Estimates, from a fitted model

Each compound, then its ML-estimated formation enthalpy per atom [eV/atom]
CeOF: -4.15
Li5As2 [#166]: -0.77
Sc6Ge23: -0.39
Ca2I2O: -2.42
Mg3Al2Ga6H30: -0.03
NiMoH2O5: -1.52
Ag2TiGa: -0.18
CeMn3In6Sn6Ru4: -0.28
CsCrO3: -2.05
WS3 [#40]: -0.52
V2Pd: -0.15
Nd1.07In0.93O3: -2.88
Sb0.88Bi0.12SI: -0.33
K7VS6O24: -1.95
La3HfF13: -4.36
IrP: -0.60